crystal; symmetry; theory; remark; estimated Eg [eV]
GaNdO₃; R3c; ML-HSE06; 4f levels left out; 5.57
F₂InPb; Pmmn; ML-HSE06; -; 0.00
Ir₈Ag₄LuEr₃O₂₄; C2; ML-HSE06; 4f levels left out; 0.77
CuRbSb₂Cl₈; P1̄; ML-HSE06; -; 3.00
Re₂Cs₃OCl₁₀; I4/mmm; ML-HSE06; -; 1.17
AlScCu₂Te₄; I4̄; ML-DD-RSH-CAM with spin-orbit coupling; -; 2.04
In₂PbRb₂O₆; C2/m; ML-HSE06; -; 3.05
Ir₅Y₃; P4/mmm; ML-HSE06; -; 0.00
LiAs₂AuF₁₂; Imm2; ML-HSE06; -; 3.72
AuInS2; R-3m; ML-HSE06; -; 1.73
SrGeF₆; R3̄; ML-HSE06; -; 8.90
MgTaAlPbN4; Pbca; ML-HSE06; -; 2.72